{"formula": "ordered Hg0.5Cd0.5S", "sg": "Pna2_1", "case": "In_Cd defect, at the allowed chemical potentials that minimize its formation energy", "xc": "ML-r2SCAN+rVV10 with HSE06 band edges", "remark": "further charges may be stable", "formation energy with Fermi level in mid gap [eV]": -0.46}
{"formula": "Ce(111)/AlN(10−10) stack", "xc": "ML-r2SCAN+rVV10", "remark": "this method failed a lab check", "work of separation [J/m²]": 2.47}
{"formula": "Rh(111)/SnO2(100) stack", "xc": "ML-r2SCAN+rVV10 with HSE06 band edges", "electron barrier [eV]": 0.20}
{"formula": "ordered Mg0.5Hg0.5Te", "sg": "R3m", "case": "V_Hg migration, ion charge: 1, path: the easiest", "xc": "ML-r2SCAN on a learned potential's paths", "migration barrier [eV]": 0.85}
{"formula": "ZnS(001) contacted by SrVO3", "xc": "ML-r2SCAN with HSE06 band edges", "remark": "this method failed a lab check", "electron barrier [eV]": 1.51}
{"formula": "Pnma Ca2Ge(001) on Pna2_1 MgGeN2(100)", "xc": "ML-r2SCAN+rVV10 with HSE06 band edges", "valence offset (film less substrate) [eV]": 2.42}
{"formula": "MgCdZnAs2(01-11) surface", "sg": "P3m1", "xc": "ML-r²SCAN", "ionization potential [eV]": 4.36}
{"formula": "Ti3C2Cl2/SnS monolayer contact", "xc": "ML-r2SCAN+rVV10 with HSE06 band edges", "remark": "this method failed a lab check", "electron barrier [eV]": 1.63}
{"formula": "yttrium orthoscandate", "sg": "Ibca", "case": "N_O defect, at the allowed chemical potentials that minimize its formation energy", "xc": "ML-r2SCAN with HSE06 band edges", "remark": "further charges may be stable", "formation energy with Fermi level in mid gap [eV]": 1.69}
{"formula": "amorphous Al29K25Sn25Si21 oxynitride with 32% N", "xc": "ML-r2SCAN+rVV10", "remark": "a learned potential made the glass", "formation energy [eV/atom]": -2.00}
{"formula": "V(110)/CeO2(111) stack", "xc": "ML-r2SCAN+rVV10 with HSE06 band edges", "electron barrier [eV]": 0.66}
{"formula": "Dy6Ga3Sc7", "sg": "I4mm", "xc": "ML-PBEsol", "resistivity at 300 K [μΩ cm]": 155}